ML-r2SCAN with HSE06 band edges gives F substituting for Te in marcasite-type osmium ditelluride (in the growth that favours it most) (remark: further charges may be stable) a formation energy with Fermi level in mid gap of 3.11 eV.
ML-r2SCAN+rVV10 predicts that Cs7Hf4Ag6PS17 in P2_1/c has a bulk modulus of 26.8 GPa.
ML-r2SCAN with HSE06 band edges predicts that Pb substituting for Al in spinel zinc thioaluminate (remark: further charges may be stable) has a transition level above valence band (0/-1) of 2.12 eV.
ML-r2SCAN+rVV10 with HSE06 band edges gives the Ni(001)–B2O3(01−11) (trigonal boria structure) interface an electron barrier of 3.30 eV.
ML-r2SCAN with HSE06 band edges predicts that Cr on Ga's site in BaGaSnH in P3m1 (remark: further charges may be stable) has a transition level above valence band (+1/0) of 0.09 eV.
ML-r2SCAN+rVV10 predicts that Ge6Sb32Se62 glass (remark: a learned potential made the glass) has a Young's modulus of 18.3 GPa.
ML-DFT (LDA) gives a (21-30)-oriented RuTi2 surface in P6/mmm a work function of 4.30 eV.
ML-HSE06 + spin-orbit coupling predicts that the AlAs/In0.125Ga0.875As0.6875Sb0.3125 heterojunction, strained to InP (001) (remark: this method failed a lab check) has a hole barrier from the first layer into the second of -0.74 eV.
ML-r2SCAN+rVV10 gives Na4O4Sn3 in Amm2 a mean electron mass of 0.50 m_e.
ML-HSE06 + spin-orbit coupling gives the GaAs1−xPx (x = 0.6875)/InxGa1−xP (x = 0.9375) heterojunction, strained to In0.75Al0.25As (001) (remark: this method failed a lab check) a hole barrier from the first layer into the second of 0.45 eV.
ML-PBEsol + spin-orbit coupling gives EuIrIn4 in Cmcm a phonon-limited resistivity at 300 K of 32.0 μΩ cm.
ML-r2SCAN+U predicts that ordered Zr0.9Ti0.1O2 in I-4 has a bulk modulus of 202 GPa.
an ML model of a dielectric-dependent hybrid + spin-orbit coupling gives the Ba0.5Ca0.5Zr0.5Hf0.5O3/KTaO3 heterojunction, strained to CaZrO3 (001) (remark: this method failed a lab check) a hole barrier from the first layer into the second of -0.27 eV.
ML-r2SCAN+rVV10 with HSE06 band edges gives R-3m RbDyS2(11-20) on P42/mnm TiO2(101) (remark: 4f levels left out) a valence offset (film less substrate) of 1.34 eV.
ML-r2SCAN+U predicts that Sr2YFe2S7 in I4/mmm has a plasma frequency of 2.75 eV.
ML-hybrid DFT (HSE06) gives InP2O2N3 in Cm an estimated band gap of 4.00 eV.